ML estimates for real and hypothetical materials.

[ML-DFT-r2SCAN] Pd2AuZn4 in R-3m, #166: formation energy = -0.37 eV atom⁻¹
[ML-r2SCAN+rVV10 with HSE06 band edges] Pd (111)/Ba5Sb4 (201) contact, fit 3 (remark: this method failed a lab check): Schottky barrier to the conduction band = 0.30 eV
[ML-DFT-r2SCAN] Zr12Cu6Ag4SnP26 in Cm, #8: Drude plasma energy ħΩ_p = 2.51 eV
[an ML model of the study of adsorption in HSE06+D4 (starting from r2SCAN's structures)] Fe12Co2P7 in P-6, (21-30) surface: HSE06+D4 adsorption energy of sulfur = -2.30 eV
[ML-DFT-r2SCAN] Pb3BiHf4O14 in Pmma, neutral O vacancy, O-rich: E_form = 0.27 eV
[ML-DFT-r2SCAN] (101) BiOSe surface in I4/mmm, #139, from the bulk band edges: E_vac − E_VBM = 4.21 eV
[ML-DFT-r2SCAN] Cs2Ce2TaBi3O12 in Aea2, #41: predicted band gap Eg = 1.96 eV
[ML-r2SCAN+rVV10] SrLa3SbSe4 in Pnnm, at 300 K: isotopically pure lattice thermal conductivity = 3.08 W/m-K
[ML-r2SCAN with HSE06 band edges] Be2Si2As3P in C2, #5, B incorporated on the As sublattice, under the most favorable growth conditions for the defect (remark: further charges may be stable): formation energy with the Fermi level at midgap = 2.28 eV
[ML-DFT-r2SCAN] Ba6LiSi2 in P1, #1: predicted band gap Eg = 0.00 eV
[ML-DFT-r2SCAN] Th5Zn6 in Cmmm, #65: formation energy = -0.22 eV atom⁻¹
[an ML model of a dielectric-dependent hybrid + SOC] AgSbO3/K0.5Ag0.5TaO3 interface, (001) orientation, at the in-plane lattice constant of KTaO3 (remark: this method failed a lab check): electron barrier from AgSbO3 into K0.5Ag0.5TaO3 = 2.13 eV